Estimated by a model fitted to DFT

{"formula": "BaAu2P4(001)/Th3N4(0001) stack", "xc": "ML-r2SCAN+rVV10", "work of separation [J/m²]": 1.3}
{"formula": "Ti2O(10-10)/Mg2PN3(100) stack", "xc": "ML-r2SCAN+rVV10", "remark": "this method failed a lab check: work of separation", "work of separation [J/m²]": 2.1}
{"formula": "LaCd(100)/AlSb(100) stack", "xc": "ML-r2SCAN+rVV10", "remark": "this method failed a lab check: work of separation", "work of separation [J/m²]": 2.1}
{"formula": "P63/mmc BN(0001) on I4/mcm TlInSe2(211)", "xc": "ML-r2SCAN+rVV10", "work of separation [J/m²]": 0.3}
{"formula": "Ir(001) bonded to YVO4(110)", "xc": "ML-r2SCAN+rVV10", "remark": "this method failed a lab check: a work of adhesion's change between two substrates", "work of separation [J/m²]": 1.3}
{"formula": "NiAs(10-10)/Pr2O2S(0001) stack", "xc": "ML-r2SCAN+rVV10", "remark": "this method failed a lab check: work of separation", "work of separation [J/m²]": 0.7}
{"formula": "Fd-3m ZrMo2(111) on C2/c ZnSiO3(100)", "xc": "ML-r2SCAN+rVV10", "remark": "this method failed a lab check: work of separation", "work of separation [J/m²]": 3.4}
{"formula": "LaAsTe(001)/cubic HfO2(110) stack", "xc": "ML-r2SCAN+rVV10", "work of separation [J/m²]": 1.2}
{"formula": "Pt2Ge3(100)/Nb2B3(010) stack", "xc": "ML-r2SCAN+rVV10", "work of separation [J/m²]": 4.2}
{"formula": "Mg(0001) bonded to AlN(11−20)", "xc": "ML-r2SCAN+rVV10", "remark": "this method failed its lab check", "work of separation [J/m²]": 1.6}
{"formula": "P21/c HfO2(10-1) on I41/a BaAu2O4(110)", "xc": "ML-r2SCAN+rVV10", "work of separation [J/m²]": 1.4}
{"formula": "YAlO3(001)/ferroelectric orthorhombic ZrO2(110) stack", "xc": "ML-r2SCAN+rVV10", "work of separation [J/m²]": 2.4}
{"formula": "Os(10-11)/YN(100) stack", "xc": "ML-r2SCAN+rVV10", "remark": "this method failed a lab check: work of separation", "work of separation [J/m²]": 2.2}
{"formula": "TiSe2(0001)/HoTe(100) stack", "xc": "ML-r2SCAN+rVV10", "work of separation [J/m²]": 1}
{"formula": "Pt2B(10-10)/TaN(11-20) (P-6m2) stack", "xc": "ML-r2SCAN+rVV10", "work of separation [J/m²]": 4.4}
{"formula": "Ta2GaC(0001)/ZnCN2(110) stack", "xc": "ML-r2SCAN+rVV10", "remark": "this method failed a lab check: work of separation", "work of separation [J/m²]": 1.8}
{"formula": "Pt3Sn(111) bonded to HfC(110)", "xc": "ML-r2SCAN+rVV10", "remark": "this method has passed no lab check, and failed one on pairs that react", "work of separation [J/m²]": 4.1}
{"formula": "Rh(111)/CaAgAs(10-10) stack", "xc": "ML-r2SCAN+rVV10", "remark": "this method failed a lab check: work of separation", "work of separation [J/m²]": 2.9}
{"formula": "Pt3Sn(111) on NiSi(210) (MnP structure)", "xc": "ML-r2SCAN+rVV10", "remark": "this method has passed no lab check, and failed one on pairs that react", "work of separation [J/m²]": 3.2}
{"formula": "TlSbTe2(0001)/cubic CuI(111)B stack", "xc": "ML-r2SCAN+rVV10", "work of separation [J/m²]": 0.3}
{"formula": "P4/mmm FePt(001) on P213 RuGe(110)", "xc": "ML-r2SCAN+rVV10", "remark": "this method failed a lab check: work of separation", "work of separation [J/m²]": 3.9}
{"formula": "Sr(001) bonded to Sc-terminated ScB2(0001)", "xc": "ML-r2SCAN+rVV10", "remark": "this method has passed no lab check, and failed one on pairs that react", "work of separation [J/m²]": 1.3}
{"formula": "Ti5Se4(110)/AgScO2(0001) stack", "xc": "ML-r2SCAN+rVV10", "remark": "this method failed a lab check: work of separation", "work of separation [J/m²]": 1.1}
{"formula": "Ti5Te4(100)/Bi2O2Se(112) stack", "xc": "ML-r2SCAN+rVV10", "remark": "this method failed a lab check: work of separation", "work of separation [J/m²]": 0.4}
{"formula": "V6C5(0001)/V2C(010) stack", "xc": "ML-r2SCAN+rVV10", "work of separation [J/m²]": 5.8}
{"formula": "TaP(103)/ZrB2(10-11) stack", "xc": "ML-r2SCAN+rVV10", "work of separation [J/m²]": 2.8}
{"formula": "P6/mmm YGa2(0001) on P63/mcm Y5Si3(0001)", "xc": "ML-r2SCAN+rVV10", "work of separation [J/m²]": 2.2}
{"formula": "Ti2AlN(0001)/ScPd3(111) stack", "xc": "ML-r2SCAN+rVV10", "work of separation [J/m²]": 4.2}
{"formula": "Mo2GaC(0001)/Fe3Si(110) stack", "xc": "ML-r2SCAN+rVV10", "work of separation [J/m²]": 5.2}
{"formula": "La(111) bonded to WSi-terminated W5Si3(110)", "xc": "ML-r2SCAN+rVV10", "remark": "this method has passed no lab check, and failed one on pairs that react", "work of separation [J/m²]": 3}
{"formula": "HgPo(110)/Ta4AlC3(0001) stack", "xc": "ML-r2SCAN+rVV10", "work of separation [J/m²]": 2.6}
{"formula": "C2/m TiO(201) on Fm-3m Au(110)", "xc": "ML-r2SCAN+rVV10", "work of separation [J/m²]": 2.8}